According to ML-r²SCAN+rVV10, Cmc21 Sr2Nb2O7(010) on I4/mcm Ba3SiO5(112) (remark: this method failed a lab check) has a work of separation of 0.77 J/m². At the ML-r²SCAN+rVV10 level, amorphous As<sub>0.32</sub>Se<sub>0.29</sub>Sr<sub>0.25</sub>Ge<sub>0.14</sub> (remark: a learned potential made the glass) shows a Young's modulus of 31.4 GPa. At the ML-DFT (r2SCAN) level, ordered Al<sub>0.5</sub>Ga<sub>0.5</sub>CrAg<sub>2</sub>S<sub>4</sub> (space group P1) shows an electronic permittivity of 7.43. According to ML-DFT (r2SCAN), the (31-3) face of AgAl<sub>4</sub>Zr<sub>4</sub> (space group C2/m) has a work function of 4.12 eV.